{"compound": "Ga2Pd4Y3", "space_group": "P3m1", "method": "ML-r2SCAN", "RMS Fermi velocity [×10⁵ m/s]": 3.97}
{"compound": "AgCa2GaSe12Ta5", "space_group": "Fm-3m", "method": "ML-r2SCAN", "RMS Fermi velocity [×10⁵ m/s]": 1.79}
{"compound": "Ga3S2", "space_group": "P-42_1m", "method": "ML-r2SCAN", "RMS Fermi velocity [×10⁵ m/s]": 5.02}
{"compound": "AgCa2Rh4Sn3", "space_group": "P-4m2", "method": "ML-r2SCAN", "RMS Fermi velocity [×10⁵ m/s]": 4.88}
{"compound": "B2GePV4", "space_group": "P-6m2", "method": "ML-r2SCAN", "RMS Fermi velocity [×10⁵ m/s]": 3.15}
{"compound": "As4PbS3Y8", "space_group": "R-3m", "method": "ML-r2SCAN", "RMS Fermi velocity [×10⁵ m/s]": 6.42}
{"compound": "CoN5Ra3", "space_group": "I4/mcm", "method": "ML-r2SCAN", "RMS Fermi velocity [×10⁵ m/s]": 1.61}
{"compound": "B2MnV", "space_group": "Pmc2_1", "method": "ML-r2SCAN", "RMS Fermi velocity [×10⁵ m/s]": 2.22}
{"compound": "Au4LaS2Zn", "space_group": "R-3m", "method": "ML-r2SCAN", "RMS Fermi velocity [×10⁵ m/s]": 6.07}
{"compound": "CuH21Ni2Pd27", "space_group": "Pmmm", "method": "ML-r2SCAN", "RMS Fermi velocity [×10⁵ m/s]": 3.85}
{"compound": "VMg4Mo5", "space_group": "P4/mmm", "method": "ML-r2SCAN", "RMS Fermi velocity [×10⁵ m/s]": 4.20}
{"compound": "In4Rh2Sc", "space_group": "P4/mmm", "method": "ML-r2SCAN", "RMS Fermi velocity [×10⁵ m/s]": 5.66}
{"compound": "AsPd2SnSr", "space_group": "P4/nmm", "method": "ML-r2SCAN", "RMS Fermi velocity [×10⁵ m/s]": 6.09}
{"compound": "CaReSi", "space_group": "P4/nmm", "method": "ML-r2SCAN", "RMS Fermi velocity [×10⁵ m/s]": 4.27}
{"compound": "Au6Ba2La", "space_group": "P6/mmm", "method": "ML-r2SCAN", "RMS Fermi velocity [×10⁵ m/s]": 5.39}
{"compound": "Co2MnNiTe6", "space_group": "R3", "method": "ML-r2SCAN", "RMS Fermi velocity [×10⁵ m/s]": 3.89}